Machine-learning estimates, not calculations

[estimated HSE06] bixbyite In2O3, Se dopant on an O site neighboring a Re dopant on an In site: pairing energy (positive if bound) for (Re_{In}–Se_{O})^•••••• formed from Re_{In}^•••• + Se_{O}^•• = -1.91 eV
[ML-HSE06] 4H-SiC, Si vacancy neighboring antisite Si on the C sublattice: pairing energy (positive if bound) for (Si_{C}–V_{Si})^••• formed from Si_{C}^• + V_{Si}^× + 2 h⁺ = 3.55 eV
[estimated HSE06] zincblende GaSb (F-43m), N diffusing interstitially, 1+ charge state: migration barrier = 0.9 eV
[ML-HSE06] diamond cubic Si (Fd-3m), Zn on Si's site next to interstitial vanadium (V, which isn't a vacancy): pairing energy (positive if bound) for (Zn_{Si}–vanadium_{i})^• formed from Zn_{Si}′ + vanadium_{i}^•• = 1.96 eV
[surrogate HSE06] C (Fd-3m), interstitial C next to interstitial Cu (remark: shallow levels aren't counted): acceptor level (0/-) above E_v = 3.49 eV
[ML-predicted HSE06] cubic CaF2, W dopant on a Ca site neighboring a Ba dopant on a Ca site: pairing energy (positive if bound) for n-type limit, E_F = E_c = 0.32 eV
[ML-predicted HSE06] A-La2O3, Sc dopant on a La site neighboring a N dopant on an O site: pairing energy (positive if bound) for (N_{O}–Sc_{La})^•• formed from N_{O}^•• + Sc_{La}^× = 0.75 eV
[ML-estimated HSE06] diamond-cubic Ge, Sb on a lattice site neighboring Br on a lattice site: pairing energy (positive if bound) for p-type limit, E_F = E_v = -0.09 eV
[ML-predicted HSE06] alpha-quartz SiO2 (P3221), H interstitial neighboring an O vacancy: pairing energy (positive if bound) for neutral defects = 1.08 eV
[surrogate HSE06] sinoite (Si2N2O), Te dopant on an O site neighboring a C dopant on a N site: pairing energy (positive if bound) for (C_{N}–Te_{O})^× formed from C_{N}^× + Te_{O}^× = 0.39 eV
[ML-estimated HSE06] β-Ga2O3, Y dopant on a Ga site neighboring an As dopant on a Ga site: pairing energy (positive if bound) for (As_{Ga}–Y_{Ga})^× formed from As_{Ga}^× + Y_{Ga}^× = 0.17 eV
[ML-estimated r2SCAN] GaP (F-43m), vanadium migration by the interstitial mechanism, zinc-blende, charge +1: migration barrier = 1.06 eV
[ML-predicted r2SCAN] ordered zincblende InGaAs2 (P-4m2), Hf diffusing interstitially, 2+ charge state: migration barrier = 1.2 eV
[ML-r2SCAN] zincblende InP (F-43m), Ni diffusing interstitially, 2+ charge state: migration barrier = 0.96 eV
[surrogate HSE06] w-AlN, Sc dopant on an Al site neighboring a Be dopant on an Al site (remark: shallow levels aren't counted): acceptor level (0/-) above E_v = 1.04 eV
[ML-estimated HSE06] α-SnO (P4/nmm), Cl interstitial neighboring a Te dopant on an O site: pairing energy (positive if bound) for neutral defects = 0.29 eV
[surrogate r2SCAN] garnet Y3Al5O12 (Ia-3d), As diffusing interstitially, 5+ charge state: migration barrier = 1.88 eV
[ML-estimated HSE06] cubic Y2O3, Ta dopant on an Y site neighboring a Cl dopant on an O site: pairing energy (positive if bound) for (Cl_{O}–Ta_{Y})^••• formed from Cl_{O}^• + Ta_{Y}^•• = -0.25 eV
[ML-estimated HSE06] zincblende SiGe, F interstitial neighboring a Se dopant on a Ge site, chemically ordered alloy (remark: shallow levels aren't counted): transition level (+/-) above E_v = 1.07 eV
[estimated HSE06] 2H-MoS2 (P63/mmc), Si on Mo's site next to Ta on Mo's site (remark: shallow levels aren't counted): triple acceptor level (2-/3-) above E_v = 1.26 eV
[surrogate r2SCAN] ZnTe (F-43m), Hf migration by the interstitial mechanism, zinc-blende, charge +2: migration barrier = 1.36 eV
[ML-estimated HSE06] ferroelectric orthorhombic HfO2, Mg dopant on a Hf site neighboring a Lu dopant on a Hf site: pairing energy (positive if bound) for (Lu_{Hf}–Mg_{Hf})^• formed from Lu_{Hf}^× + Mg_{Hf}^• = 0.91 eV
[estimated HSE06] wurtzite GaN, Te dopant on a N site neighboring a Ca dopant on a Ga site: pairing energy (positive if bound) for (Ca_{Ga}–Te_{N})^× formed from Ca_{Ga}′ + Te_{N}^• = 0.59 eV
[ML-predicted HSE06] beta-Si3N4 (P63/m), Al on Si's site next to Al on Si's site: pairing energy (positive if bound) for neutral defects = 0.31 eV